Surrogate-model predictions

According to estimated HSE06, the Mn(i)-Zr(Hf) complex in monoclinic HfO2 (space group P21/c) (remark: shallow levels aren't counted) has a (4+/3+) level relative to the valence band maximum of 1.45 eV.
According to estimated HSE06, Ge on Si's site next to Li on Si's site in 3C-SiC (space group F-43m) (remark: shallow levels aren't counted) has a (+/0) level relative to the valence band maximum of 0.03 eV.